{"compound": "BiCa6Cu5LiP5", "space_group": "P-62m", "system": "(30-32) surface plane", "method": "ML-DFT-r2SCAN", "surface energy [J/m2]": 0.89}